Estimated by a model fitted to DFT

* film of ZrS(001) (P4/nmm) on Ru₂Si(010) (Pnma): ML-r²SCAN+rVV10 interface separation energy 1.96 J/m^2
* film of NdCd(100) (Pm3̄m) on LiH(100) (Fm3̄m): ML-r²SCAN+rVV10 (remark: this method failed a lab check: work of separation) interface separation energy 0.91 J/m^2